{"formula": "Cu2LaPd4", "sg": "I4/mmm, No. 139", "xc": "ML-r²SCAN", "electrical resistivity at 300 K [μΩ cm]": 13.2}